{"compound": "Cu2CdSnS4", "space_group": "I-4", "method": "ML-DFT (r2SCAN)", "hole mass (in the ab plane) [m_e]": 0.9}
{"compound": "Na3Bi(BO3)2", "space_group": "#164", "method": "ML-DFT (r2SCAN)", "hole mass (in the ab plane) [m_e]": 2.1}
{"compound": "Na4CdAs2", "space_group": "#166", "method": "ML-r2SCAN+rVV10", "hole mass (in the ab plane) [m_e]": 1.2}
{"compound": "ScMg3Bi3", "space_group": "P63/m", "method": "ML-r2SCAN+rVV10", "hole mass (in the ab plane) [m_e]": 0.9}
{"compound": "SrAgSeF", "space_group": "P4/nmm", "method": "ML-DFT (r2SCAN)", "hole mass (in the ab plane) [m_e]": 0.7}
{"compound": "Cs6KRb4LiAs4", "space_group": "#156", "method": "ML-r2SCAN+rVV10", "hole mass (in the ab plane) [m_e]": 2.8}
{"compound": "KTl2TaSe4", "space_group": "#121", "method": "ML-r2SCAN+rVV10", "hole mass (in the ab plane) [m_e]": 0.7}
{"compound": "BeTiNi2Bi2", "space_group": "#122", "method": "ML-DFT (r2SCAN)", "hole mass (in the ab plane) [m_e]": 0.5}
{"compound": "Ba7Ge(BO3)6", "space_group": "#148", "method": "ML-DFT (r2SCAN)", "hole mass (in the ab plane) [m_e]": 14}
{"compound": "Ca4PtO6", "space_group": "R-3c", "method": "ML-DFT (r2SCAN)", "hole mass (in the ab plane) [m_e]": 2.5}
{"compound": "AuCO3", "space_group": "#167", "method": "ML-DFT (r2SCAN)", "hole mass (in the ab plane) [m_e]": 1.5}
{"compound": "La2MgHfO6", "space_group": "#148", "method": "ML-DFT (r2SCAN)", "hole mass (in the ab plane) [m_e]": 2.3}
{"compound": "CsDyTe2", "space_group": "#166", "method": "ML-r2SCAN+rVV10", "hole mass (in the ab plane) [m_e]": 0.4}
{"compound": "BiAlWO6", "space_group": "#143", "method": "ML-DFT (r2SCAN)", "hole mass (in the ab plane) [m_e]": 1.0}
{"compound": "K2PaMoO6", "space_group": "I4/mmm", "method": "ML-DFT (r2SCAN)", "hole mass (in the ab plane) [m_e]": 4}
{"compound": "BiSeS", "space_group": "I4/mmm", "method": "ML-r2SCAN+rVV10", "hole mass (in the ab plane) [m_e]": 0.3}